Machine-learning estimates, not calculations

YPt₂(111) covered by DyH₂(111) by ML-predicted r²SCAN+rVV10 -> work of separation W_sep 2.48 J/m^2